ML-HSE06 predicts that a-Al0.45Si0.4Sc0.15O1.7 (remark: a learned potential made the glass) has an estimated electronic band gap taking tail states into account of 5.59 eV.